ML-r2SCAN meta-GGA gives GaPt₆Ag in P2, #3 an E_form of -0.2 eV atom⁻¹.